Estimated by a model fitted to DFT

Compound & Symmetry & System & Theory & Result \\
\hline
Sc2O3 & - & +5 state of the interstitial Sb atom, bixbyite & estimated r2SCAN & long-range migration barrier 2.49 eV \\
HfO2 & Pca21 & Se migration by the interstitial mechanism, polar orthorhombic, charge +6 & surrogate HSE06 & migration barrier 2.5 eV \\
SiGe & F-43m & cobalt migration by the interstitial mechanism, ordered zinc-blende, charge +1 & ML-estimated r2SCAN & migration barrier 0.61 eV \\
SnO & - & S atom at an interstitial site [0], tetragonal & ML-predicted HSE06 & migration barrier 0.89 eV \\